Machine-learning estimates, not calculations

ML-DFT (r2SCAN) gives vanadium interstitial migration in rutile germanium(IV) oxide in #136 (q=+4) a migration barrier of 0.91 eV. ML-estimated HSE06 predicts that the B-on-Al substitution immediately neighbouring B occupying one Al site in rhombohedral LaAlO3 has a binding energy (attraction positive) for B_Al(+1) + B_Al(+1) → B_Al–B_Al(+2) of 0.6 eV. ML-estimated r2SCAN predicts that the +1 state of Mo_i in C in Fd-3m (diamond-cubic) has a hopping barrier for long-range diffusion of 2.9 eV. ML-HSE06 predicts that the nearest-neighbour pair of a single H interstitial and an interstitial C atom in diamond-cubic Ge in Fd-3m has a binding energy (positive if they attract) (Fermi level at the conduction band's bottom) of 1.92 eV. surrogate HSE06 gives the Sr_Ga substitutional defect and the Na_i defect on neighbouring sites in wurtzite GaN (remark: shallow levels aren't counted) a +1/0 ionization level above the VBM of 0.33 eV. ML-estimated HSE06 predicts that P on Si's site next to interstitial Cr in β-Si3N4 has a binding energy (positive if they attract) (P_Si(+1) + Cr_i(+1) → P_Si–Cr_i(+2)) of -0.36 eV. surrogate HSE06 gives Ga at an Al site paired with a C_i interstitial in alpha-Al2O3 in R-3c an energy lowering upon pairing, Ga_Al(-2) + C_i(-2) → Ga_Al–C_i(-4) of -0.23 eV. estimated HSE06 gives the H_i defect with the Hf-on-Zn substitution as its nearest neighbour in wurtzite ZnO (remark: shallow levels aren't counted) a +3/+1 thermodynamic level below the CBM of 0.25 eV.